# Machine-learning estimates for known or invented materials

| Formula | Functional | Remark | Threshold shift [V] |
|---|---|---|---|
| amorphous SiO2/HfO2 with a mixed-oxide dipole layer (75% Ce, 25% Ta) | ML-r2SCAN | a learned potential made the glass; this method failed a lab check; the HfO2 is largely crystalline | -0.473 |